Estimates, from a fitted model

# ML-estimated band gap energy [electron-volts]; ML-estimated modulus of elasticity [GPa]; ML-estimated Debye temperature Θ_D [K]; ML-estimated polycrystalline bulk modulus [GPa]
Cs₃Sb₀.₅Bi₁.₅Br₉: 2.5, 18.2, 124, 13
Ba₃Ta₂Ni₀.₄Zn₀.₆O₉: 3.9, 186, 372, 140
Eu2W3Rh2Te6O27: 2.3, 93, 302, 71
Eu2InIrO6: 1.6, 167, 361, 180
CdO0.9F0.1: 2.7, 111, 319, 140
Eu₃K₂Se₈Sn₂: 1.6, 32.8, 163, 24
Bi₂Mo₂O₄S₃: 0.9, 113, 271, 90
Cu₀.₄₂Bi₁.₂Sb₀.₈Se₃: 0.67, 43.1, 172, 40
La2Cd0.2Co1.8Se2O3: 1.5, 107, 281, 80
Li₀.₈₇Zn₀.₁Ge₁.₉Ga₀.₁₃N₃ [Cmc2₁]: 3.7, 215, 628, 140
AlBr₄Hg₂Sb: 2.3, 18.2, 118, 16
BeP₂Sn: 1.6, 125, 441, 80
Cs₃I₇Mg₂: 4.7, 14.8, 110, 13
ClRe₃S₄: 1.8, 46.8, 187, 26
Hg0.83Ni0.17Te: 0.35, 39.2, 135, 42
O₆SbSr₂Y: 4.1, 187, 484, 140
AlCa₃Sb₃: 0.9, 60, 253, 41
Ba₃GaNa₃P₄: 1.4, 53, 260, 37
Mn₀.₈Fe₀.₂O: 3.0, 138, 472, 140
Ge₀.₉₈Si₀.₀₂S: 1.6, 52, 272, 36
Cs₁₉H₁₉Hg₇N₄O₄Se₁₉: 1.8, 18.8, 123, 16
AsHgKO₄: 3.3, 50, 241, 50
BaZrSe1.4S1.6: 1.5, 76, 250, 67
Cd₀.₉₅Hg₀.₀₅Se: 1.5, 42.7, 180, 52
LiNiS₂: 0.37, 64, 330, 52
Mg₀.₉Ba₀.₁S: 4.3, 97, 435, 65
Cs₁.₉₆Na₀.₀₄KFeF₆: 4.0, 43.1, 258, 37
ZnSc2S1.34O2.66: 3.5, 154, 486, 130
KSi₀.₄Ge₁.₆P₃: 1.5, 55, 301, 38
CsK2P: 1.1, 18.8, 169, 18
Re₀.₉₉W₀.₀₁SO: 1.3, 225, 400, 180
AsBr₀.₇₅I₀.₂₅Pd₀.₉₆: 1.5, 39.2, 165, 31